# Learned estimates of DFT results for known or invented materials

Calculations on Si3Ge(112) (P-4m2) [diamond structure (110)] on Ta(100) (Im-3m) with ML-r2SCAN+rVV10 (remark: this method failed a lab check) yield a work of separation per unit area of 3.9 J/m². With ML-HSE06, we obtain for NaY(SO4)2 in No. 82 an estimated band gap E_g of 7.4 eV. Calculations on Ba6Sc2Al3IrO15 in No. 187 with ML-HSE06 yield an estimated band gap E_g of 3.1 eV. Calculations on amorphous Mg88Bi12 oxide with ML-r2SCAN with HSE06's shift (remark: a learned potential made the glass; this method failed a lab check) yield an estimated Tauc gap energy E_T of 3.5 eV. With ML-r²SCAN, we obtain for ZrTa3InCo3CuPd4 in No. 139 a formation energy of -0.3 eV/atom. Calculations on Ca2C2Te in No. 166 with ML-r²SCAN (remark: without LO-TO splitting) yield a maximum zone-center phonon frequency (no LO-TO splitting) of 1740 cm^-1. With ML-r²SCAN, we obtain for Zr2Ge2BiTe in No. 129 a formation energy of -0.7 eV/atom. With ML-r²SCAN, we obtain for MgGe2O5 (001) in No. 62 a valence band maximum below the vacuum level of 7.7 eV. With ML-r2SCAN+rVV10 with HSE06 band edges, we obtain for TiRu(110) (Pm-3m) on a PbTiO3(100) (P4mm) substrate (remark: this method failed a lab check) an n-type barrier height of 0.3 eV. Calculations on CdInRuSO6 in No. 4 with ML-r²SCAN (remark: without LO-TO splitting) yield a maximum zone-center phonon frequency (no LO-TO splitting) of 931 cm^-1. With ML-r²SCAN, we obtain for Y2RuAg in No. 123 a bulk elastic modulus of 88 GPa. Calculations on Mg on the Dy site in DyCu3S3 in No. 148 (at the defect's most favorable μ limit) with ML-r2SCAN+rVV10 with HSE06 band edges (remark: further charges may be stable) yield a defect formation energy E^f for a mid-gap Fermi level of -0.2 eV. Calculations on Zr2TaAl2 in No. 127 with ML-r²SCAN yield a bare plasma frequency ω_pl of 3.1 eV. With ML-r2SCAN+rVV10 with HSE06 band edges, we obtain for the fluorite-type SrF2(110)/Sb(0001) interface an n-type barrier height of 5.1 eV. With ML-r²SCAN, we obtain for Ru at infinite dilution in Zr in No. 194 an E_sol relative to the pure solute element of 0.4 eV. Calculations on Al(100) (Fm-3m) on RuS2(100) (Pa-3) with ML-r2SCAN+rVV10 (remark: this method failed a lab check) yield a work of separation per unit area of 1.9 J/m². Calculations on Sn on the Al site in AlGaN2 in No. 26 with ML-r2SCAN with HSE06 band edges (remark: further charges may be stable) yield a charge-state transition level (+/0) referenced to the VBM of 4.1 eV. Calculations on YTi2N2 in Immm with ML-r2SCAN+rVV10 yield a shear modulus G of 118 GPa. Calculations on MgCu2Au2 in C2/m with ML-r²SCAN (remark: without LO-TO splitting) yield a maximum zone-center phonon frequency (no LO-TO splitting) of 251 cm^-1. Calculations on Na3NbSe4 in No. 62 with ML-r2SCAN+rVV10 yield a formation energy of -1.1 eV/atom. Calculations on a-Si30.6Mg9.7O37.7N22.1 with ML-r²SCAN (remark: a learned potential made the glass) yield a zero-frequency dielectric constant of 7.2. Calculations on Ti8AlSb2 (11-1) in No. 12 with ML-r²SCAN yield a surface energy per unit area of 1.6 J/m². Calculations on W3N2H in No. 194 with ML-r²SCAN yield a shear modulus G of 210 GPa. With ML-r2SCAN+rVV10, we obtain for amorphous tin-tellurium-selenium (26 at.% Sn, 29 at.% Te and 45 at.% Se) (remark: a learned potential made the glass) an energy of formation ΔE_f of -0.1 eV/atom.